These calculated values have been blurred a little, so none is exact.

Modelling substitutional In on Ge or Si sites at the Si/Si0.75Ge0.25(001) heterointerface (1.66×10¹⁴ per cm²) (remark: the alloy is an ordered stand-in) with approximate r2SCAN, one finds that the energy relative to the main interface site (Si site, third atomic layer of Si0.75Ge0.25) is about -0.06 eV.
When Be_Ga or Be_In at the In0.5Ga0.5As/InP(001) interface (1.43×10¹⁴ per cm²) is treated with approximate r2SCAN, the ΔE (substituting for In in bulk InP, relative to the main interface site) is 0.24 eV.
With the approximate r2SCAN functional, the solute energy relative to the main interface site (Si site, third atomic layer on the Si side) for GaP on Si(001) with Se incorporated on Si sites at the interface (1.69×10¹⁴ per cm²) works out to about 0.3 eV.
Entry for the Al0.5Ga0.5As/GaAs(001) heterostructure with an interfacial As atom replaced by Bi (1.56×10¹⁴ per cm²): approximate r2SCAN energy relative to the main interface site (As site, third atomic layer of GaAs) = about -0.01 eV.
Modelling As substituting for Ge or Si at the interface of Ge grown on Si0.25Ge0.75(001) (1.59×10¹⁴ per cm²) (remark: the alloy is an ordered stand-in) with approximate HSE06, one finds that the ΔE (substituting for Ge in bulk Si0.25Ge0.75, relative to the main interface site) is about 0.05 eV.
[approximate HSE06] The ΔE (substituting for As in bulk In0.5Al0.5As, relative to the main interface site) for the In0.5Al0.5As/In0.5Ga0.5As(001) heterostructure with an interfacial As atom replaced by Bi (1.44×10¹⁴ per cm²) is 0.15 eV.
Evaluating the ΔE (substituting for Ge in bulk Si0.5Ge0.5, relative to the main interface site) for Si0.5Ge0.5 on (001) Si with Mg substitution for either Ge or Si at the interface (1.69×10¹⁴ per cm²) (remark: the alloy is an ordered stand-in) with approximate r2SCAN gives 0.1 eV.
